Surrogate-model predictions for known or invented materials (not simulated directly).

MnCs2As2 (Ibam), (0 1 0) surface | ML-r2SCAN+rVV10 | surface energy: 0.19 J/m2